Properties predicted by machine learning for real and hypothetical materials:

[ML-r2SCAN with HSE06 band edges] Nb3Ge/AlGaN2 (000-1) metal-semiconductor junction (remark: this method failed a lab check): ΦBn = 1.80 eV
[ML-HSE] TlSb2O6 (P-31m, no. 162): estimated E_gap = 0.82 eV
[ML-r²SCAN] Na4Al3Hf3O12Cl (P-43n, no. 218): ion-clamped dielectric constant = 2.52
[ML-r2SCAN+rVV10 with HSE06 band edges] rhombohedral AlF3 (10-14)/tetragonal BaSrTi2O6 (100) [perovskite (110)]: VBM of AlF3 relative to BaSrTi2O6 = -3.59 eV
[ML-r²SCAN] Fe3AuC (R-3m, no. 166), neutral vacancy on the Au sublattice, Au-rich: E_form = 1.58 eV
[ML-r2SCAN+rVV10] MgIrAl2 (Fm-3m, no. 225), (111) face: γ_surf = 1.20 J/m2
[ML-r²SCAN] Li2Mo2O7 (Cmce): lattice contribution to the thermal conductivity at 300 K (directional average, single isotope per element, r2SCAN + BTE) = 2.50 W/m·K
[ML-r2SCAN+rVV10] WO2Cl2 (Cmcm): E_f = -1.81 eV per atom